Surrogate-model predictions

| Formula | Functional | Remark | W_sep [J/m^2] |
|---|---|---|---|
| TiIr₃(111) (Pm3̄m) on a Mg₂V₂O₇(001) (P1̄) substrate | ML-predicted r2SCAN+rVV10 | this method failed a lab check: work of separation | 1.45 |
| Fm-3m Yb(111) on C2/m Sc2Si2O7(110) | ML-predicted r2SCAN+rVV10 | this method failed a lab check: work of separation | 1.1 |